Predictions of a model fitted to DFT for known or invented materials:

| Crystal | Space group | Theory | Remark | Result |
|---|---|---|---|---|
| interface between ReSi and c-BN(110) | - | ML-r²SCAN with HSE06 band edges | this method failed a lab check | E_c − E_F at the interface 3.01 eV |
| AcMnGe(001) slab | #62 | ML-DFT (r2SCAN) | - | work function 2.67 eV |
| rhombohedral GaF3(01-12)/cubic Y3Al5O12(110) heterointerface | - | ML-r²SCAN+rVV10 with HSE06 band edges | - | VBO (film relative to the substrate) -3.58 eV |
| PtSe2I8 | #14 | ML-r²SCAN+rVV10 | - | formation energy from the elements -0.08 eV atom⁻¹ |
| amorphous Sb17Ba10Se43Te30 | - | ML-r²SCAN with HSE06's shift | a learned potential made the glass; this method failed a lab check | predicted E_g (Tauc) 1.02 eV |
| Rb2OSeCl4 | #63 | ML-r²SCAN+rVV10 | - | effective hole mass 3.6 m_0 |
| K2MnFe2(AsSe4)3 | #15 | ML-r²SCAN+U | - | formation energy from the elements -0.50 eV atom⁻¹ |
| VSe3 | P21/m | ML-r²SCAN+rVV10 | without LO-TO splitting | ω_max(Γ) 346 cm⁻¹ |